Please note that all values here are machine-learned estimates of the indicated method's results, not actual calculations or measurements. Some random noise has been added.

Question: For SiGe, ordered as zinc blende (the real alloy is random) containing Br substituting for Ge and a single Zr atom replacing Ge as nearest neighbours, what is the pair binding energy (energy of the isolated neutral defects minus that of the neutral pair) in ML-HSE06? Answer: 1.4 eV.
Turning to Sr(111) on ζ-Fe2N-type V2C(111) with 1.88 ML of H where the two meet (remark: not checked against measurements), the ML-r2SCAN relaxed work of separation (cost per unit area of detaching the film, with the impurity on the more favourable face) amounts to about 1.5 J/m².
The ML-HSE06 defect-defect binding energy for Na at an interstitial site with substitutional Cl on the O site as its nearest neighbour in Al2O3 (C2/m) (remark: all defects neutral) is -0.44 eV.
Turning to the Na_i defect in the interfacial region of Ni3Ge/Si(110) (remark: an idealized interface), the ML-r2SCAN segregation energy (energy change on moving the dopant from inside the semiconductor to its most stable interface site) amounts to -2.0 eV.
The entry for Bi at a site normally held by Y next to one Se atom in place of a host O atom in Y2O3 records the ML-HSE06 pair stabilization energy (energy saved by combining two neutral defects into a neutral complex) as about 0.53 eV.
Next is a single C interstitial at the junction of Ca5Ge3 (relaxed from COD 1525750) and Si(001) (remark: an idealized interface), where ML-r2SCAN puts the segregation energy (negative when the best interface site is more stable than a site inside the semiconductor) at -2.98 eV.
Next is Ag(111) in contact with MoB(112) (α-MoB structure) across an interface containing S at an areal density of 8.7 nm^-2 (remark: not checked against measurements), where ML-r2SCAN puts the work of separation (relaxed separated slabs minus the joined interface, per unit area, with the impurity on its preferred side) at 0.3 J/m².
The value we adopt for the ML-r2SCAN relaxed interfacial work of separation of the interface between Cu(111) and LaGaO3(100) (orthorhombic perovskite structure) containing S at 13.3 atoms per nm² (remark: not checked against measurements) is 0.04 J/m2.
The binding energy (drop in energy from two distant neutral defects to one neutral pair) that ML-HSE06 assigns to an interstitial B atom as a nearest neighbour of S on the As sublattice in zinc-blende GaAs is about 1.3 eV.
Based on ML-HSE06, the complex binding energy (sum of the two neutral formation energies minus that of the neutral pair) for substitutional O on the Se site immediately neighbouring substitutional Ga on the W site in monolayer WSe2 is estimated at 0.5 eV.
The ML-r2SCAN prediction for the minimum segregation energy (interface minus semiconductor interior, at the most favourable site) of RhO2 on Ge(111) with an extra Fe atom between lattice sites at the interface (remark: an idealized interface) is -1.7 eV.
In ML-r2SCAN+rVV10, the relaxed work of separation (impurity left on the energetically preferred surface) associated with a film of TiN(001) on caesium chloride-type RuSi(110) with a sheet density of 1.3e15 Mg atoms per cm² at the interface (remark: this method has passed no lab check, and failed one on pairs that react) is about 1.6 J/m2.
The entry for La on the Si sublattice directly beside an interstitial Nb atom in silicon records the ML-HSE06 pair dissociation energy (energy needed to split the neutral pair into isolated neutral defects) as about 2.7 eV.
